# Values estimated by a neural network for materials that may not exist (not first-principles results)

According to ML-r2SCAN+rVV10 with HSE06 band edges, a film of MoSi2-type OsAl2(001) on tetragonal CuGaS2(110) has a barrier height for holes going from OsAl2 to CuGaS2 of 0.35 eV.